## NiGe(001) [Pnma]/CdF2(111) [Fm-3m] stack
ML-r²SCAN+rVV10 results
remark: this method failed a lab check
W_sep: 0.78 J/m^2

## Si2CN4(100) [Aea2]/SrPd2(110) [Fd-3m] stack
ML-r²SCAN+rVV10 results
remark: this method failed a lab check
W_sep: 1.86 J/m^2

## NbTe2(10-1) [C2/m]/Nb2AlC(0001) [P6_3/mmc] stack
ML-r²SCAN+rVV10 results
remark: this method failed a lab check
W_sep: 2.23 J/m^2

## IrO2(100) [P4_2/mnm]/ZrB2(10-11) [P6/mmm] stack
ML-r²SCAN+rVV10 results
remark: this method failed a lab check
W_sep: 4.42 J/m^2

## Cs(100) [Im-3m]/HfB2(0001) [P6/mmm] stack
ML-r²SCAN+rVV10 results
remark: this method failed a lab check
W_sep: 1.57 J/m^2

## W2C(101) [Pbcn]/ScNi2(111) [Fd-3m] stack
ML-r²SCAN+rVV10 results
remark: this method failed a lab check
W_sep: 4.71 J/m^2

## Dy(0001) [P6_3/mmc]/SiO2(001) [P4_12_12] stack
ML-r²SCAN+rVV10 results
remark: this method failed a lab check
W_sep: 3.18 J/m^2

## In(101) [I4/mmm]/CaH2(100) [Pnma] stack
ML-r²SCAN+rVV10 results
remark: this method failed a lab check
W_sep: 0.64 J/m^2